Estimates from a network trained on simulations for materials that may not exist:

[ML-r2SCAN+rVV10] I4/mcm Hf2Si(211) on R-3m Ba3As2O8(0001), fit 2 (remark: this method failed a lab check): interfacial work of separation = 0.85 J/m^2
[ML-r2SCAN+rVV10] F-43m BAs(100) on Pm-3n W(100) (remark: this method failed a lab check): interfacial work of separation = 4.32 J/m^2
[ML-r2SCAN+rVV10] LiC(112) covered by NbB(001) (remark: this method failed a lab check): interfacial work of separation = 2.05 J/m^2
[ML-r2SCAN+rVV10] PbSe(110) covered by CaZn2P2(0001) (remark: this method failed a lab check): interfacial work of separation = 0.61 J/m^2